Mn₃I₄Br₂ (Fdd2, No. 43) by ML-evGW0 => predicted energy gap 4.32 eV